Please note that all values here are machine-learned estimates of the indicated method's results, not actual calculations or measurements. Some random noise has been added.

ML-predicted DFT-r2SCAN | a single Cu interstitial at the buried interface of ZrMo$_{2}$ (relaxed from COD 1522745)-covered Si(110) (remark: an idealized interface) | dopant segregation energy (positive if the dopant prefers the semiconductor interior to every interface site) | -2.06 eV
The complex binding energy (positive means attraction) for neutral defects for vanadium on Si's site next to interstitial Ru in zinc-blende SiGe (F-43m, an ordered alloy), according to ML-predicted DFT-HSE06, is about 1.8 eV.
Property: relaxed separation energy per unit area; system: Y(0001) on MoB(112) with N at an areal density of 13.9 nm^-2 where the two meet (remark: this method has passed no lab check, and failed one on pairs that react); ML-predicted r2SCAN+rVV10 value: about 2.4 J/m2.
In the ML-predicted DFT-HSE06 description of the Li_Te substitutional defect as a nearest neighbour of one H atom in place of a host Mo atom in ML MoTe$_{2}$, the neutral-state binding energy is 2.1 eV.
For the Cl interstitial at the plane of contact between VGe$_{2}$ and SiGe(100) (remark: an idealized interface), ML-predicted DFT-r2SCAN gives the interface segregation energy (lowest-energy interface site minus semiconductor bulk site) as -3.8 eV.
If you need the defect-defect binding energy for an adsorbed H atom and an added Na atom on top of the layer side by side in ML WSe$_{2}$ (remark: all defects neutral), ML-predicted DFT-HSE06 gives 1.3 eV.
The table lists the ML-predicted DFT-HSE06 binding energy (drop in energy from two distant neutral defects to one neutral pair) for ML MoTe$_{2}$ with an extra Ni atom on the monolayer sitting right next to the P_Mo substitutional defect as 2.9 eV.
System: an interface between TaRu and SiGe(100) containing a substitutional Zn atom (remark: an idealized interface); functional: ML-predicted DFT-r2SCAN; segregation energy (best interface site versus semiconductor bulk, negative values favour pile-up): -0.9 eV.
With exchange and correlation described by ML-predicted DFT-HSE06, the pairing energy (neutral defects, positive if bound) for Y on Ge's site next to interstitial Sc in zinc-blende SiGe (F-43m, an ordered alloy) is 2.2 eV.
